Machine-learned estimates follow: all values approximate what the named method would give, and none is a calculation or measurement. Some random noise has been added.

Question: For the H_i-N_S complex in 2H-WS2, what is the binding energy (positive if bound) for neutral defects in ML-predicted HSE06? Answer: 3.48 eV.
The value we adopt for the ML-predicted HSE06 defect-pair binding energy of the defect formed when a vacant Mo site captures a single Zr adatom in 1L MoS2 (remark: all defects neutral) is 7.27 eV.
ML-predicted HSE06 binding energy (positive if they attract) (between neutral defects) for F replacing Te complexed with B replacing Zn in zinc telluride ZnTe: about 0.9 eV.
With exchange and correlation described by ML-predicted HSE06, the association energy (positive means attraction) for neutral pair from neutral constituents for a Ru interstitial defect complexed with a Fe interstitial defect in zinc-blende GaSb (F-43m) is 2.0 eV.
In the case of S(O)–Pt(Si) in alpha-quartz SiO2, the binding energy (positive if they attract) (between neutral defects) from ML-predicted HSE06 is 2.44 eV.
For a system consisting of a C–Cr defect pair (Cᵢ–Crᵢ) in anatase (titania), the ML-predicted HSE06 binding energy Eb (neutral defects, energy cost of separating the pair) is 3.21 eV.
The value we adopt for the ML-predicted HSE06 E_bind (positive = bound) for neutral pair from neutral constituents of the Si_N–Cu_Ga complex in gallium nitride (GaN) is 2.2 eV.
Density functional theory with ML-predicted HSE06 puts the binding energy (positive if they attract) (between neutral defects) for Mn(i)-C(As) in zinc-blende gallium(III) arsenide at 1.63 eV.
The neutral-pair binding energy (positive when the pair is more stable than its separate neutral parts) for a single Na atom replacing Mo as a nearest neighbour of N at a site normally held by Se in 1L MoSe2, according to ML-predicted HSE06, is 0.8 eV.
Applied to an Al–Pd defect pair (Al(Ga)–Pdᵢ) in zinc blende GaSb, ML-predicted HSE06 gives the binding energy (positive if they attract) (between neutral defects) as about 0.54 eV.
With the ML-predicted HSE06 functional, the binding energy (positive if they attract) (between neutral defects) for the Cl–Cl complex (Cl_i–Cl_i) in zircon-type ZrSiO4 works out to 1.8 eV.
[ML-predicted HSE06] The E$_{bind}$ (positive if bound) for neutral defects for a Re-for-Zr substitution adjacent to Al in an interstitial position in monoclinic zirconia (P2$_{1}$/c, monoclinic) is 4.1 eV.
In this work, the binding energy (positive if they attract) (between neutral defects) for a pair made of N at an interstitial site and a H-for-O substitution (N_i–H_O) in anatase TiO2 at the ML-predicted HSE06 level is 1.59 eV.
Our ML-predicted HSE06 estimate of the binding energy (neutral defects, > 0 is attractive) for the Au-La pair (Au_i–La_Hf) in HZO (Pc, modeled as an ordered alloy) is 1.6 eV.
